Sn2CoMg2 (100) (space group C2/m, #12) by ML-r²SCAN -> work function 3.7 eV
TaNaSeS (space group P6_3mc, #186), temperature: 300 by ML-r²SCAN -> mean lattice thermal conductivity with one isotope of each element at 300 K by the Boltzmann equation in r2SCAN 10 W/(m K)
W(110) deposited on ZrO2(001) (baddeleyite structure) by ML-r2SCAN+rVV10 with HSE06 band edges -> electron barrier 1.2 eV
Co3V3Ca2 (space group R32) by ML-r²SCAN -> bulk modulus 83 GPa
Ra2U2O7 (space group Imma) by ML-r2SCAN+U -> shear modulus 52 GPa
Ag2SbAsO4 (space group I4/mmm, #139) by ML-HSE -> estimated band gap 0.0 eV
ordered CdGe0.5Si0.5P2 (space group I-4, #82), As on the Si site by ML-DD-RSH-CAM (remark: further charges may be stable) -> transition level above valence band (0/-1) 1.8 eV
SrSi7N10 (space group Pc, #7), Ba on the Sr site, growth conditions most conducive to defect formation by ML-r2SCAN with HSE06 band edges (remark: further charges may be stable) -> formation energy with Fermi level in mid gap 0.1 eV
NaRh2TiO2Pt2 (space group P6_3/mmc, #194) by ML-r2SCAN+rVV10 -> shear modulus 76 GPa
amorphous Bi70Ba30 oxide by ML-r2SCAN+rVV10 (remark: a learned potential made the glass) -> Young's modulus 34 GPa
AgPd5Zn2 (space group Immm) by ML-HSE -> estimated band gap 0.0 eV
Sr14CuNi21SbPd10 (space group I4/mmm, #139) by ML-r²SCAN -> shear modulus 30 GPa
Zn5Pd2In4 (space group Pbam), neutral Pd vacancy, Pd-rich by ML-r²SCAN -> defect formation energy 1.4 eV
Ta14ZnLi12O42 (space group P1, #1) by ML-r²SCAN -> electronic permittivity 4.5
Co3Sc2Ge5 (101) (space group Ibam, #72) by ML-RPBE -> adsorption energy of S by RPBE -1.5 eV
Nb4N5 on top of InAlP2(110) by ML-r²SCAN -> interface energy 1.5 J/m²
La10Si6Sn5C3 (space group I-4, #82) by ML-r²SCAN -> plasma frequency 1.4 eV
Zr2Pd on Ge(111) by ML-r²SCAN -> interface energy -0.5 J/m²
Cu host with Te solute at T = 550 K by ML-r²SCAN -> free energy of segregation to grain boundaries -0.9 eV
a-(ZnO)0.571(SiO2)0.33(B2O3)0.099 by ML-r2SCAN with HSE06's shift (remark: a learned potential made the glass; this method failed a lab check) -> estimated Tauc gap 4.1 eV
Al3Sc(111) deposited on Sr-terminated SrZrO3(010) (orthorhombic perovskite structure) by ML-r2SCAN+rVV10 with HSE06 band edges -> electron barrier 1.1 eV
ZnHg2S2Se (space group Cmc2_1, #36), antisite Hg on the Zn sublattice, growth conditions most conducive to defect formation by ML-r2SCAN+rVV10 with HSE06 band edges (remark: further charges may be stable) -> formation energy with Fermi level in mid gap 0.1 eV
AuPO4 (space group I-4), (102) surface, from the bulk band edges by ML-HSE -> ionization energy 9.4 eV
Ca3RuCu2 (space group P63/mcm), (10-10) surface by ML-r²SCAN -> surface energy 0.6 J/m2